Surrogate-model predictions

Crystal	Symmetry	System	Method	Remark	Result
SiC	F4̄3m	diffusion of the Ti_Si-V_Si complex, 3C, +4 charge state	surrogate DFT (r2SCAN)	-	migration barrier 5.02 eV
monoclinic HfO₂	-	Se_O-Sr_Hf complex	surrogate hybrid DFT (HSE06)	shallow levels aren't counted	(+2/+4) defect level above the top of the valence band 1.28 eV
GaN	-	Hf_Ga-Y_Ga complex	ML-estimated hybrid DFT (HSE06)	-	binding energy of the complex (Hf_Ga (q = +1) + Y_Ga (q = 0) -> (Hf_Ga-Y_Ga) (q = +1), isolated defects minus complex) 0.07 eV
ZrO2	P42/nmc	Ag migration by the interstitial mechanism, tetragonal, charge +1	surrogate DFT (r2SCAN)	-	migration barrier 1.7 eV
α-Al₂O₃	-	Mg_Al-Sr_Al complex	ML-estimated hybrid DFT (HSE06)	shallow levels aren't counted	(+1/+2) defect level above the top of the valence band 0.16 eV
ZrHfO₄	Pc	Se_O-V_O complex, an ordered alloy	ML-hybrid DFT (HSE06)	-	binding energy of the complex (neutral defects, isolated defects minus complex) 0.59 eV